Neural-network predictions for real and hypothetical materials (not first-principles results)

[ML-r²SCAN] Ni1 Ti6 W5 (#71): DOS at the Fermi level = 1.03 per eV per atom
[ML-r²SCAN] La5In (P-62m): −ε1/ε2 at 633 nm = 0.61